Estimated by a model fitted to DFT

According to ML-predicted r2SCAN, S(i)(0) in Al2O3 (corundum) has an activation energy for migration of 1.47 eV.